Surrogate-model predictions

| Crystal | Method | Remark | Result |
|---|---|---|---|
| cubic ScPt(110)/bcc W(100) | ML-estimated r²SCAN+rVV10 | - | separation work 3.93 J m-2 |
| tetragonal Ti5Se4(100)/rhombohedral Ni3Se2(11-20) | ML-estimated r²SCAN+rVV10 | - | separation work 1.69 J m-2 |
| Pm-3m YPd3(100) on I4/mmm Ba2ZnN2(101) | ML-estimated r²SCAN+rVV10 | this method failed a lab check: work of separation | separation work 0.94 J m-2 |
| Pm-3m TbZn(100) on Pnma Ni2Si(001) | ML-estimated r²SCAN+rVV10 | - | separation work 3.76 J m-2 |
| cubic YH2(111)/cubic Pd3Sn(111) | ML-estimated r²SCAN+rVV10 | - | separation work 2.19 J m-2 |
| P4/nmm LaOF(001) on Fm-3m LiF(100) | ML-estimated r²SCAN+rVV10 | - | separation work 0.55 J m-2 |
| hexagonal Mg(0001)/tetragonal Cr5B3(001) | ML-estimated r²SCAN+rVV10 | - | separation work 2.86 J m-2 |
| cubic LaRu2(111)/rhombohedral Sr3P2O8(0001) | ML-estimated r²SCAN+rVV10 | this method failed a lab check: work of separation | separation work 1.32 J m-2 |
| monoclinic BaBiO3(001)/hexagonal AlN(0001)A | ML-estimated r²SCAN+rVV10 | - | separation work 2.45 J m-2 |
| orthorhombic Ca3AsN(110)/trigonal Nd2O2Se(0001) | ML-estimated r²SCAN+rVV10 | - | separation work 0.86 J m-2 |
| tetragonal FePd(101)/fcc Ni(100) | ML-estimated r²SCAN+rVV10 | - | separation work 3.5 J m-2 |
| Pm-3m HoTl(110) on P21/m Pt6Si5(001) | ML-estimated r²SCAN+rVV10 | - | separation work 2.98 J m-2 |
| orthorhombic HfSi(210)/hexagonal AlN(11-20) | ML-estimated r²SCAN+rVV10 | this method failed a lab check: work of separation | separation work 2.2 J m-2 |
| cubic DyH2(111)/fluorite-type NiSi2(110) | ML-estimated r²SCAN+rVV10 | - | separation work 2.05 J m-2 |
| L10 NbIr(100)/monoclinic Nb2Se(001) | ML-estimated r²SCAN+rVV10 | - | separation work 2.57 J m-2 |
| hexagonal LiPd(0001)/antiperovskite Ti3AlN(110) | ML-estimated r²SCAN+rVV10 | - | separation work 4.08 J m-2 |
| hexagonal Y5Ge3(0001)/tetragonal CuAl2(110) | ML-estimated r²SCAN+rVV10 | - | separation work 2.74 J m-2 |
| hexagonal TaSi2(0001)/antifluorite K2Te(111) | ML-estimated r²SCAN+rVV10 | this method failed a lab check: work of separation | separation work 0.46 J m-2 |
| scheelite-type SrZnF4(001)/rock-salt KI(100) | ML-estimated r²SCAN+rVV10 | - | separation work 0.34 J m-2 |
| P-3m1 PtTe2(0001) on P6/mmm FeSn(0001) | ML-estimated r²SCAN+rVV10 | - | separation work 1.28 J m-2 |
| P42/nmc Nb4O5(201) on Fd-3m C(111) | ML-estimated r²SCAN+rVV10 | this method failed a lab check: work of separation | separation work 4.16 J m-2 |
| P63/mmc Cr2AlC(0001) on R3m MoS2(0001) | ML-estimated r²SCAN+rVV10 | this method failed a lab check: work of separation | separation work 1.87 J m-2 |
| bcc V(110)/tetragonal Ni2B(101) | ML-estimated r²SCAN+rVV10 | - | separation work 5.01 J m-2 |
| Sr(111) on CaCO3(10−14) (calcite structure) | ML-estimated r²SCAN+rVV10 | this method failed a lab check: a work of adhesion's change between two substrates | ideal work of separation (W_sep) 0.61 J m-2 |
| P21/m PbTi3O7(001) on R-3m CdCl2(0001) | ML-estimated r²SCAN+rVV10 | - | separation work 0.36 J m-2 |
| monoclinic TaSe3(10-2)/fcc Au(110) | ML-estimated r²SCAN+rVV10 | - | separation work 0.93 J m-2 |
| cubic GaN(100)/trigonal SnS2(0001) | ML-estimated r²SCAN+rVV10 | - | separation work 0.61 J m-2 |
| P21/m Pt6Si5(001) on Pm-3n Nb3Ge(111) | ML-estimated r²SCAN+rVV10 | - | separation work 4.31 J m-2 |
| I4/mmm HfH2(112) on Ibam V6Si5(010) | ML-estimated r²SCAN+rVV10 | - | separation work 3.11 J m-2 |
| Pm-3m HfIr3(111) on Im-3m Fe(100) | ML-estimated r²SCAN+rVV10 | - | separation work 4.42 J m-2 |
| TaN(10-10) [P-6m2]/orthorhombic CsS(011) | ML-estimated r²SCAN+rVV10 | this method failed a lab check: work of separation | separation work 0.45 J m-2 |
| Pm-3m RbCaF3(100) on P63mc GaN(10-10) | ML-estimated r²SCAN+rVV10 | - | separation work 1.12 J m-2 |